ML estimates for real and hypothetical materials (not calculations).

Hf2Nb3Te2 [I4/mmm] by ML-DFT-r2SCAN → B_0 58 GPa
magnesium selenate [I-4] by ML-DFT-r2SCAN → electron band mass 0.7 m_0
Ca0.5Pb0.5Zr0.25Ti0.75O3/KNbO3 interface on Ba0.5Pb0.5SnO3(001) by an ML model of a dielectric-dependent hybrid+SOC (remark: this method failed a lab check) → ΔE_c (KNbO3 relative to Ca0.5Pb0.5Zr0.25Ti0.75O3) -0.5 eV
Sc3Mn [Pnma], (101) surface by ML-DFT-r2SCAN → work function φ 3.2 eV
Zr3Bi2Se (011) [Immm] by ML-DFT-r2SCAN → work function φ 3.9 eV
VP/3C-SiC(110) by ML-r2SCAN with HSE06 band edges (remark: this method failed a lab check) → n-type SBH 0.5 eV
Rb2BaThO4 (001) [P2/m], from the bulk band edges by ML-DFT-r2SCAN → ionization potential (IP) 1.7 eV
SrHfO3(001)/ScPdSb(110) stack by ML-r2SCAN+rVV10 with HSE06 band edges → ΔE_v (SrHfO3 relative to ScPdSb) -4.3 eV
Sc3HfZr4 (122) [Pmm2] by ML-DFT-r2SCAN → work function φ 3.5 eV
Re3Al2 [R-3m] by ML-DFT-r2SCAN → modulus of elasticity in shear 117 GPa
MgZr3As2Se2 [P-1] by ML-DFT-r2SCAN → formation enthalpy -1.3 eV/atom
Cd3Zn3Ga8 (112) [Immm] by ML-DFT-r2SCAN → work function φ 4.1 eV
single-layer ZrSe2 contacted by 1T-TaSe2 by ML-r2SCAN+rVV10 → unrelaxed W_sep 0.3 J/m^2
6H-Ba4Sb2O9, native O interstitial (O_i) by ML-DFT-HSE06 (remark: further charges may be stable) → trap level E_t − E_v (0/+1) 0.9 eV
SrMgAu2Co (100) [I-4m2] by ML-DFT-r2SCAN → γ_surf 0.9 J/m^2
(CaO)0.561(Al2O3)0.223(B2O3)0.216 glass by ML-r2SCAN with HSE06's shift (remark: a learned potential made the glass; this method failed a lab check) → estimated Tauc optical gap 6.0 eV
In0.625Al0.375P/ZnSe interface on Ge(001) by ML-HSE06+SOC (remark: this method failed a lab check) → ΔE_c (ZnSe relative to In0.625Al0.375P) -0.2 eV
PbSe(100) covered by Cs2TeCl6(110) by ML-r2SCAN+rVV10 (remark: this method failed a lab check) → work of separation per unit area 0.2 J/m^2
Ca4Al2Ge2O11 [C2] by ML-DFT-r2SCAN (remark: without LO-TO splitting) → ω_max(Γ) 873 cm^-1
magnesium germanium nitride [Pna2_1], P substituting for N (P_N) by ML-r2SCAN with HSE06 band edges (remark: further charges may be stable) → trap level E_t − E_v (0/+1) 0.9 eV
FrLiPo [P4/nmm], Se substituting for Li (Se_Li) by ML-DFT-HSE06 (remark: further charges may be stable) → trap level E_t − E_v (0/+1) 0.7 eV
Hg3Bi2Sb2 [R3m] by ML-rev-vdW-DF2 → formation enthalpy 0.1 eV/atom
NiIr3B3 [R-3] by ML-r2SCAN+rVV10 → formation enthalpy -0.2 eV/atom
CaBi2O4 [C2/c], Cl substituting for O (Cl_O) by ML-DFT-HSE06 (remark: further charges may be stable) → trap level E_t − E_v (-1/0) 3.3 eV